Estimates, from a fitted model

# ML-estimated formation enthalpy [eV per atom]; ML-estimated Debye temperature [K]; ML-estimated melting point [K]; ML-estimated thermal conductivity [W/(cm K)]
Na3SmCl6 = -2.32 230 860 0.0102
Fe2Nb2Se7 = -0.72 220 1400 0.0292
Ca3In2N4 = -0.73 430 1600 0.052
CdBe = 0.07 360 1000 0.78
B2N = -0.68 1200 1800 0.94
MgCu = -0.10 340 1000 1.95
Rb3PrBr6 = -2.12 130 970 0.0059
CaMg(TiO3)2 = -3.36 670 2000 0.0290
LaAg2 = -0.27 170 1200 0.216
IBr3 = -0.16 110 340 0.0076
Co0.4Ir0.6O2 = -0.97 450 1600 0.288
LaO12P4Rb = -2.79 390 1200 0.0212
BaB12 = -0.26 1000 2500 0.401
Rb2Fe4WO10 = -1.93 360 1400 0.0270
Ti2Si = -0.72 590 2400 0.307
Zn3Os = -0.05 340 1400 0.177
CrCu = 0.10 430 1500 0.53
Dy0.1Yb0.9IrO2.982 [Pnma] = -2.23 340 2000 0.0480
AgZr2(VO4)3 = -2.66 380 1500 0.0231
Ni5As3 [Pnma] = -0.32 320 1300 0.124
SrH4(BrO)2 = -1.55 240 640 0.0121
YRu2 = -0.26 260 2000 0.138
Al0.1In0.9S = -0.74 210 1100 0.0194
MgPb = -0.18 140 780 0.63